Machine-learning estimates, not calculations

Pm-3m CsBr(110) on I4/mcm RbN3(112) by surrogate r²SCAN+rVV10 -> work of separation 0.44 J/m²